Neural-network predictions for materials that may not exist:

[ML-HSE06 + spin-orbit coupling] Al0.6875Ga0.3125As0.75P0.25/Al0.0625Ga0.9375As on In0.3125Al0.6875P(001) (remark: this method failed a lab check): electron barrier from the first layer into the second = -0.02 eV
[ML-r2SCAN] (110)-oriented ZrSnO4 surface (P2_1/c, No. 14): surface energy = 1.30 J/m2
[ML-r2SCAN] Ge3Pd2N (P4132): plasma frequency = 2.64 eV
[ML-r2SCAN] SrCd2F6 (P-31m, No. 162): shear modulus = 21.0 GPa
[ML-r²SCAN+U] (0001)-oriented MgPdBr6 surface (R-3, No. 148), from the bulk band edges: ionization potential = 7.49 eV
[ML-r2SCAN] indium dibromide (InBr2) (Fm-3m, No. 225): predicted band gap = 1.54 eV
[ML-r2SCAN] PdSi2Nb2 (C2/c, No. 15): predicted band gap = 0.00 eV
[ML-HSE06] FeAu2CrS4 (P-3m1), Pm on Cr's site (remark: further charges may be stable; 4f levels left out): transition level above valence band (+1/0) = 0.19 eV
[ML-HSE06] SrZrN2 (I4_1/amd, No. 141), substitutional lithium on the strontium site (Li(Sr)) (remark: further charges may be stable): transition level above valence band (0/-1) = 0.02 eV
[ML-r2SCAN] Ti3Rh2Al (Fd-3m, No. 227): shear modulus = 56 GPa
[ML-r²SCAN+rVV10] La3CrIn4Bi4Sb4 (Pm): shear modulus = 28.6 GPa
[ML-r²SCAN with HSE06 band edges] CaCuAs (P6_3/mmc, No. 194), calcium-on-copper antisite defect (Ca(Cu)) (remark: further charges may be stable): transition level above valence band (+1/0) = 0.43 eV